{"compound": "Pd3Al", "space_group": "I4/mcm", "system": "neutral Al vacancy, Al-rich", "method": "ML-DFT-r2SCAN", "E_form [eV]": 3.57}
{"compound": "Si0.84375Ge0.15625/Ge on GaAs(110)", "method": "ML-HSE06 + SOC", "remark": "this method failed a lab check", "valence-band offset (Si₀.₈₄₃₇₅Ge₀.₁₅₆₂₅ minus Ge) [eV]": -0.51}
{"compound": "Nb2Au3", "space_group": "Immm", "system": "(001) surface", "method": "ML-DFT-r2SCAN", "WF [eV]": 4.74}
{"compound": "amorphous Te83Mg17 oxide", "method": "ML-DFT-HSE06", "remark": "a learned potential made the glass", "estimated energy gap including band tails [eV]": 3.37}
{"compound": "SrS (100) [Fm3̄m]/CaF₂ (110) [Fm3̄m]", "method": "ML-r²SCAN+rVV10 with HSE06 band edges", "valence-band offset (SrS minus CaF₂) [eV]": 4.62}
{"compound": "copper", "system": "dilute solid solution of gold", "method": "ML-DFT-r2SCAN", "enthalpy of solution from the pure element [eV]": 0.11}
{"compound": "CuZn₃O₄", "space_group": "Pmn2₁", "method": "ML-DFT-r2SCAN", "static ε_r": 11.0}
{"compound": "Pt₂Ge/c-BN (001) interface", "method": "ML-DFT-r2SCAN", "specific interfacial energy [J m-2]": 4.41}